# Output of a DFT surrogate

compound	symmetry	functional	cohesive energy of the solid [eV per atom]
hexagonal P1 S12 Sc2 Zr9	P6$_{3}$/mmc	ML-r2SCAN meta-GGA	5.9
Mg2SbAs	Pca21	ML-r2SCAN+rVV10	2.9